ML-DFT-r2SCAN predicts that Mo₃CoN [P4̄m2, No. 115] has a cohesive energy with SOC of 5.4 eV atom⁻¹. ML-DFT-r2SCAN gives Sr₂Pd₄SbAs₃ [P4̄m2, No. 115] a cohesive energy with SOC of 3.9 eV atom⁻¹.